Estimates, from a fitted model

# ML-estimated volume resistivity [μΩ·cm]; ML-estimated Debye temperature [K]
Hf0.99ZrTaTiNbC5O0.01, 59 607
Ge2O2Tb, 69 315
PrAl1.2Si0.8, 56 430
Ba0.03Ca0.97RuS3, 380 337
TiNi2B2C, 49 568
Al3CeNi, 53 369
CMo2Sn, 38 338
Ag2BaCr2, 100 170
SnTe2, 130 153
As2Cr, 160 431
Er4Al17Rh, 37 429
Ti11Ge8, 130 448
NaEu (space group Fd-3m), 40 134
EuCo1.86Mn0.06As2, 120 254
Ni3PbC, 67 260
CoGa4Yb, 33 301